crystal & space group & functional & effective mass of holes [m0] \\
\hline
Fe3MgTeCl15 & C2/m, No. 12 & ML-r2SCAN+U+rVV10 & 7.0 \\
NH4Co3O7 & P-1, No. 2 & ML-r2SCAN+U+rVV10 & 6.9 \\
Fe2O3F3 & P1, No. 1 & ML-r2SCAN+U & 7.9 \\
N14H18CdO12Se2 & P-1 & ML-r2SCAN+rVV10 & 12.5 \\
CeCrCa2O6 & P21/c, No. 14 & ML-r2SCAN+U & 5.9 \\
C12H19Cl2N3OPd & P-1, No. 2 & ML-r2SCAN+rVV10 & 17.1 \\
Ca4TbAs3Se9S3 & P1 & ML-r2SCAN+rVV10 & 1.58 \\
TiAlY3Se7 & P63, No. 173 & ML-r2SCAN+rVV10 & 1.40 \\